A fitted model's guesses for known or invented materials:

[ML-r2SCAN+rVV10] (11-2) VRb3F6 surface [C2/m, No. 12]: valence band maximum below the vacuum level = 3.38 eV
[ML-r2SCAN+rVV10] Cu3InTiSe4 [P21/m], (10-2) surface: valence band maximum below the vacuum level = 4.93 eV
[ML-PBEsol] (010) C2OS2 surface [Pnma, No. 62]: valence band maximum below the vacuum level = 6.32 eV
[ML-r2SCAN+rVV10] (210) CaLiAs surface [Pnma, No. 62]: valence band maximum below the vacuum level = 4.33 eV
[ML-r2SCAN] (100) CaCs2SiO4 surface [Pca21, No. 29]: valence band maximum below the vacuum level = 3.70 eV
[ML-r2SCAN] BeZnS2 [P3m1], (11-20) surface: valence band maximum below the vacuum level = 6.42 eV
[ML-r2SCAN+rVV10] (110) AlY3Se6 surface [Cmc21, No. 36]: valence band maximum below the vacuum level = 5.54 eV
[ML-r2SCAN+rVV10] SrNbVO6 [P21212], (110) surface: valence band maximum below the vacuum level = 6.95 eV
[ML-r2SCAN+rVV10] (100) Mn2La3S6Cl surface [P21, No. 4]: valence band maximum below the vacuum level = 5.26 eV
[ML-r2SCAN] Sb2TeSe8 [P21/c], (10-2) surface: valence band maximum below the vacuum level = 5.31 eV
[ML-r2SCAN+rVV10] K4Na3Tl3Ag2Br18 [Pnma], (101) surface: valence band maximum below the vacuum level = 6.04 eV
[ML-r2SCAN+rVV10] (001) BiBaBS4 surface [P21/m, No. 11]: valence band maximum below the vacuum level = 4.80 eV
[ML-r2SCAN] (001) Sb2Si2O7 surface [C2/m, No. 12]: valence band maximum below the vacuum level = 5.16 eV
[ML-PBEsol] LaSiC2H [Pca21], (010) surface: valence band maximum below the vacuum level = 3.23 eV
[ML-r2SCAN+rVV10] (11-20) NbRbTe2 surface [R3m, No. 160]: valence band maximum below the vacuum level = 3.24 eV
[ML-r2SCAN+rVV10] AlS [P21/c], (100) surface: valence band maximum below the vacuum level = 6.15 eV
[ML-r2SCAN+rVV10] (010) HfEu4Cs3Cl15 surface [P21, No. 4]: valence band maximum below the vacuum level = 2.80 eV
[ML-r2SCAN] Be4Cr2CoSe8 [P1], (011) surface: valence band maximum below the vacuum level = 5.61 eV
[ML-r2SCAN] (010) Sc3Cs4O2F15 surface [Pmm2, No. 25]: valence band maximum below the vacuum level = 6.45 eV
[ML-r2SCAN+rVV10] (11-2) ScBO3 surface [C2/c, No. 15]: valence band maximum below the vacuum level = 7.05 eV
[ML-r2SCAN] (101) RhPO4 surface [Pnma, No. 62]: valence band maximum below the vacuum level = 6.78 eV
[ML-r2SCAN] (31-1) RbK2Te3 surface [C2/m, No. 12]: valence band maximum below the vacuum level = 3.99 eV
[ML-r2SCAN+rVV10] GaFe3PO9 [Amm2], (111) surface: valence band maximum below the vacuum level = 6.83 eV
[ML-r2SCAN] (001) Ag2SrP4O12 surface [P4/nbm, No. 125]: valence band maximum below the vacuum level = 5.53 eV